# ML estimates

Q: What does ML-r2SCAN give for triclinic TlZnAg5S4 [P1]?
A: The cohesive energy (E_coh) is 2.98 eV atom⁻¹.

Q: What does ML-r²SCAN+rVV10 give for orthorhombic Ti21Al3Ga8Sb16 [Pmn21]?
A: The cohesive energy (E_coh) is 4.40 eV atom⁻¹.

Task: estimate the ML-r²SCAN+rVV10 result for monoclinic Cs2Hg3SnP4 [Cm].
Answer: cohesive energy (E_coh) 2.36 eV atom⁻¹

Q: What does ML-r2SCAN give for orthorhombic CaRu2O5 [Immm]?
A: The cohesive energy (E_coh) is 5.22 eV atom⁻¹.